Estimates, from a fitted model

Columns: ML-estimated Young's modulus [GPa]; ML-estimated formation enthalpy [eV/atom]
KScCo2Sn2 = 67 -0.34
CrP0.7275As0.2425 = 230 -0.55
GdRh3C0.2B0.8 = 182 -0.70
EuZnSi2 = 104 -0.49
V3I = 121 -0.25
Cs3In7Ti3O18 = 131 -2.32
In2Ir3O9 = 212 -1.19
Ca1.88Pd12.12As7 = 94 -0.60
IrSi2 = 131 -0.50
ZnZrPd2Sb0.5In1.5 = 131 -0.65
Ta0.33Fe0.335Ga0.2345Al0.1005 = 238 -0.30
Sc5P12Ni19 = 219 -0.89
Ta0.17V0.83C (space group Fm-3m, #225) = 472 -0.58
ordered InMo1.5W1.5 = 285 0.06
Sm2Mn3Cr2O9 = 179 -2.73
Hf0.24Ta0.76C0.94 = 497 -0.86
Ta5SiB2 = 411 -0.68
EuCo = 52 -0.07
Co2MoV4 (space group Immm) = 221 -0.15
Co2Se3 = 117 -0.37
Y3AlC = 156 -0.57
Zr2Rh2Se7 = 70 -1.02
Er3Fe5O12 = 192 -2.60
Fe0.82Co0.18 = 205 -0.03